Estimates, from a fitted model

# ML-estimated C11 [GPa]; ML-estimated enthalpy of formation [eV/atom]
Mg$_{3}$Al$_{2}$Ge$_{3}$O$_{12}$ is 270 -2.75
Mg$_{0.96}$Ni$_{0.04}$CO$_{3}$ (No. 167) is 260 -2.27
Bi$_{3}$Dy is 74 -0.52
MnCeK$_{2}$Cl$_{9}$ is 28 -2.00